Output of a DFT surrogate for real and hypothetical materials

crystal; symmetry; case; theory; ionization potential [eV]
ordered CdTe0.75S0.25(010); #31; -; ML-r2SCAN+rVV10; 5.65
Cr5LiS8(201); #8; -; ML-DFT-r2SCAN; 5.36
gamma0-lithium magnesium orthosilicate(102); -; -; ML-DFT-r2SCAN; 5.67
CuO2Sr(021); #12; -; ML-DFT-r2SCAN; 3.80
CaLaSiI3; P-3m1; (10-11) surface; ML-r2SCAN+D4; 4.31
yttrium oxide(20-1); #12; -; ML-DFT-r2SCAN; 6.49
MgGe3H2C3N(10-1); #14; -; ML-DFT-r2SCAN; 4.40
AlGaLuO6Y(112); #2; -; ML-DFT-r2SCAN; 6.60
Mg2O5S(112); #140; -; ML-DFT-r2SCAN; 6.18
BiHfO6V(011); #18; -; ML-DFT-r2SCAN; 6.86
AgCu4I5(101); #82; -; ML-r2SCAN+D4; 5.13
B3 calcium sulfide(110); -; -; ML-r2SCAN+rVV10; 5.33